Machine-learning estimates, not calculations

| formula | method | remark | result |
|---|---|---|---|
| Hf(0001) on ZnF2(100) (rutile structure) | surrogate r2SCAN+rVV10 | this method has passed no lab check, and failed one on pairs that react | work of separation (WoS) 2.91 J/m^2 |
| WC (10-10) [P-6m2] covered by ZrIr3 (110) [Pm-3m] | surrogate r2SCAN+rVV10 | - | work of interfacial separation 5.27 J/m^2 |
| LiO (10-12) [P63/mmc] covered by SrNb4O6 (001) [P4/mmm] | surrogate r2SCAN+rVV10 | this method failed a lab check: work of separation | work of interfacial separation 1.53 J/m^2 |
| Fd-3m LuRh2(111) on Pm-3m YMg(100) | surrogate r2SCAN+rVV10 | - | work of interfacial separation 3.74 J/m^2 |